- Sc2BeGeS6 in P21/c, at 300 K: ML-r²SCAN+rVV10 lattice thermal conductivity without isotope scattering 2.97 W/m·K
- W5Cr9MnYO26 in R-3m, at 300 K: ML-r²SCAN+U lattice thermal conductivity without isotope scattering 4.7 W/m·K
- SnMgAg2S4 in Pmn21: ML-r2SCAN r2SCAN-BTE orientationally averaged lattice thermal conductivity at 300 K in the isotopically pure limit 0.97 W/m·K
- TiLaSbO6 in C2, temperature: 300: ML-r²SCAN+rVV10 r2SCAN-BTE orientationally averaged lattice thermal conductivity at 300 K in the isotopically pure limit 4.9 W/m·K
- K2ZnGe2O6 in C2221, at 300 K: ML-r2SCAN lattice thermal conductivity without isotope scattering 1.05 W/m·K
- SnCa3P3 in R-3: ML-r2SCAN r2SCAN-BTE orientationally averaged lattice thermal conductivity at 300 K in the isotopically pure limit 2.49 W/m·K
- Sn2CaSrO6 in P21: ML-r2SCAN r2SCAN-BTE orientationally averaged lattice thermal conductivity at 300 K in the isotopically pure limit 4.6 W/m·K
- BaSc2Cr2O7 in I4/mmm, at 300 K: ML-r²SCAN+U lattice thermal conductivity without isotope scattering 7.2 W/m·K